Machine-learning estimates, not calculations

- R-3m Ba2NF(01-12) on P-62m CaAgP(10-10): ML-predicted r2SCAN+rVV10 work of separation 1.21 J m⁻²
- cubic C (111)/cubic SnTe (100): ML-predicted r2SCAN+rVV10 work of separation 2.71 J m⁻²
- tetragonal NbRu (110)/trigonal Sb$_{2}$Te (0001): ML-predicted r2SCAN+rVV10 work of separation 2.08 J m⁻²
- P-62m Pd2Si(10-10) on R-3m NaLuS2(0001): ML-predicted r2SCAN+rVV10 (remark: this method failed a lab check: work of separation) work of separation 0.61 J m⁻²
- cubic YZn (110)/cubic V$_{3}$Sn (100): ML-predicted r2SCAN+rVV10 work of separation 2.79 J m⁻²
- trigonal MgI$_{2}$ (0001)/trigonal Ge$_{2}$Sb$_{2}$Te$_{5}$ (0001): ML-predicted r2SCAN+rVV10 work of separation 0.23 J m⁻²
- orthorhombic Gd$_{3}$NbO$_{7}$ (010)/orthorhombic La$_{3}$TaO$_{7}$ (100): ML-predicted r2SCAN+rVV10 work of separation 0.99 J m⁻²
- Fm-3m YH2(110) on Pm-3m LaCd(100): ML-predicted r2SCAN+rVV10 work of separation 1.47 J m⁻²
- tetragonal Rb$_{2}$CaH$_{4}$ (001)/orthorhombic Si$_{2}$CN$_{4}$ (100): ML-predicted r2SCAN+rVV10 work of separation 0.98 J m⁻²
- cubic Ag (111)/rhombohedral CrI$_{3}$ (0001): ML-predicted r2SCAN+rVV10 (remark: this method failed a lab check: work of separation) work of separation 0.5 J m⁻²
- cubic Nb$_{3}$Pt (111)/tetragonal HfO$_{2}$ (101): ML-predicted r2SCAN+rVV10 (remark: this method failed a lab check: work of separation) work of separation 2.35 J m⁻²
- Ce (001)/TiAl-terminated Ti$_{3}$AlC (001) (antiperovskite type): ML-predicted r2SCAN+rVV10 (remark: this method has passed no lab check, and failed one on pairs that react) work of separation 2.4 J m⁻²